Estimates for ideal, clean interfaces

Mo₅Si₃(110)/TiO₂(101) (P4₂/mnm) interface by surrogate r2SCAN+rVV10 (remark: this method failed a lab check: work of separation) -> work of separation 1.93 J/m²
MoB₂(101̄4)/SiSe₂(100) interface by surrogate r2SCAN+rVV10 (remark: this method failed a lab check: work of separation) -> work of separation 0.6 J/m²
TiSb₂(110)/Pm(0001) interface by surrogate r2SCAN+rVV10 -> work of separation 2.34 J/m²
AgMg(110)/W₂C(101) (ζ-Fe2N structure) stack by surrogate r2SCAN+rVV10 (remark: this method has passed no lab check, and failed one on pairs that react) -> work of separation 2.59 J/m²